Learned estimates of DFT results for possibly hypothetical materials:

Calculations on ordered RhGe₀.₅Si₀.₅ (space group P2₁/m) with ML-r2SCAN yield an interband ε2 at 1.5 eV of 9.3.
With ML-r2SCAN, we obtain for Al₃Cu₇Y₂ (space group P2/m) a dip reflectance of 37.4 %.
With ML-r2SCAN, we obtain for AuRh₃Y₂ (space group P3̄m1) an unscreened free-electron (Drude) plasma energy of 3.70 eV.
With ML-r2SCAN, we obtain for Ag₂Ca₅Pt₂ (space group Cmce) a volume-normalized absorption cross section of a small nanosphere in water (700–1350 nm) of 6.91 μm²/μm³.